Surrogate-model predictions

P-4m2 AlInAs2 (001) [zincblende (100)] on top of Pnma CaZrO3 (010) / estimated r2SCAN+rVV10 / work of separation W_sep 1.22 J/m^2
Pm-3m YB6 (111) on top of F-43m InP (110) / estimated r2SCAN+rVV10 (remark: this method failed a lab check: work of separation) / work of separation W_sep 0.94 J/m^2
P4/mmm MnPt (101) on top of Amm2 BaTiO3 (100) / estimated r2SCAN+rVV10 (remark: this method failed a lab check: work of separation) / work of separation W_sep 1.61 J/m^2
Pm-3m BaMoO3 (110) on top of R-3m NaTmS2 (10-14) / estimated r2SCAN+rVV10 (remark: this method failed a lab check: work of separation) / work of separation W_sep 0.9 J/m^2
R-3m Pt2Te3(0001) on I4/mmm Pt2Si(101) / estimated r2SCAN+rVV10 / work of separation W_sep 1.62 J/m^2
Cmcm ZrSi (111) on top of C2/m HgCdO2 (100) / estimated r2SCAN+rVV10 (remark: this method failed a lab check: work of separation) / work of separation W_sep 2.2 J/m^2
P4_2/n Zr3Si (110) on top of Fm-3m ZrB12 (100) / estimated r2SCAN+rVV10 / work of separation W_sep 5.05 J/m^2
Fm-3m Cu (110) on top of P-31m SrSb2O6 (10-11) / estimated r2SCAN+rVV10 (remark: this method failed a lab check: work of separation) / work of separation W_sep 1.49 J/m^2
P4/mmm NbRu (110) on top of Fm-3m SrF2 (111) / estimated r2SCAN+rVV10 (remark: this method failed a lab check: work of separation) / work of separation W_sep 1.09 J/m^2
Fd-3m ScNi2(110) on Pm-3m LaCd(111) / estimated r2SCAN+rVV10 / work of separation W_sep 2.83 J/m^2
P2_1/c Co2Al9 (001) on top of F-43m InP (110) / estimated r2SCAN+rVV10 (remark: this method failed a lab check: work of separation) / work of separation W_sep 1.56 J/m^2
P4_2/mnm MgH2 (110) on top of Fm-3m Li2Se (110) / estimated r2SCAN+rVV10 / work of separation W_sep 0.46 J/m^2
Cmce CoGe2 (110) on top of P4/mmm FePt (101) / estimated r2SCAN+rVV10 / work of separation W_sep 3.11 J/m^2
Cmcm YSi (010) on top of Fddd Sc2Te3 (001) / estimated r2SCAN+rVV10 (remark: this method failed a lab check: work of separation) / work of separation W_sep 1.11 J/m^2
P63/mmc NiSb(10-11) on P43212 Cu2S(101) / estimated r2SCAN+rVV10 (remark: this method failed a lab check: work of separation) / work of separation W_sep 1.67 J/m^2
Li (110) in contact with Zr-terminated SrZrO3 (101) / estimated r2SCAN+rVV10 (remark: this method failed a lab check: a work of adhesion's change between two substrates) / work of separation W_sep 1.13 J/m^2
I-42d SiO2 (110) on top of C2/c BiO2 (111) / estimated r2SCAN+rVV10 / work of separation W_sep 2.11 J/m^2
Pnma PdGe (011) on top of I-42d AgGaTe2 (101) / estimated r2SCAN+rVV10 (remark: this method failed a lab check: work of separation) / work of separation W_sep 0.91 J/m^2
P6/mmm ScB2 (10-11) on top of Pm-3m FeCo (110) / estimated r2SCAN+rVV10 / work of separation W_sep 4.1 J/m^2
P6_3/m Ti3Se4 (10-10) on top of Pm-3m CsCl (110) / estimated r2SCAN+rVV10 (remark: this method failed a lab check: work of separation) / work of separation W_sep 0.65 J/m^2
Fm-3m TaC (100) on top of I-42d AgGaTe2 (103) / estimated r2SCAN+rVV10 (remark: this method failed a lab check: work of separation) / work of separation W_sep 0.75 J/m^2
I4/mmm VNi3(112) on P42/mnm TiO2(100) / estimated r2SCAN+rVV10 (remark: this method failed a lab check: work of separation) / work of separation W_sep 1.65 J/m^2
Pd (001) in contact with VSi2 (0001) / estimated r2SCAN+rVV10 (remark: this method has passed no lab check, and failed one on pairs that react) / work of separation W_sep 4.54 J/m^2
P4/mmm TiAlN2(001) [rock salt (100)] on I-42m Ag2BaGeS4(001) / estimated r2SCAN+rVV10 (remark: this method failed a lab check: work of separation) / work of separation W_sep 1.05 J/m^2